Li2AlRhTi2O8 [P212121, orthorhombic], (010) surface; ML-RPBE; E_ads(N) from RPBE: 1.66 eV
Sr2BeZn3P4 [P-3m1], (0001) surface; an ML model of the study of adsorption in HSE06 (starting from r2SCAN's structures); HSE06 adsorption energy of CO: -0.55 eV